## rhombohedral BiPb3O6 (space group R-3)
ML-r2SCAN and HSE06 results
static dielectric constant: 24

## monoclinic Ga2K2GeSe6 (space group Cc)
ML-r2SCAN+rVV10 results
static dielectric constant: 9

## triclinic HgZn2MgS4 (space group P1)
ML-r2SCAN and r2SCAN+rVV10 results
static dielectric constant: 10

## rhombohedral V2Ba2O7 (space group R-3c)
ML-r2SCAN results
static dielectric constant: 11

## FeSb(PO4)2 (space group P21/m)
ML-r2SCAN and HSE06 results
static dielectric constant: 12

## monoclinic In4BaSe7 (space group Pc)
ML-r2SCAN and r2SCAN+rVV10 results
static dielectric constant: 14

## orthorhombic VYO3 (space group Pnma)
ML-PBEsol+U results
static dielectric constant: 19

## trigonal BeGe4O9 (space group P321)
ML-r2SCAN results
static dielectric constant: 7